# Values estimated by a neural network for real and hypothetical materials

With ML-r2SCAN+rVV10, we obtain for Si23MoN25Br12F11 (space group Pmm2) an atomisation energy per atom of 5.32 eV atom⁻¹. Calculations on Cu1 Rh5 Zr2 (space group #55) with ML-r²SCAN yield an imaginary part of the dielectric constant due to interband transitions at 3 eV of 29.1.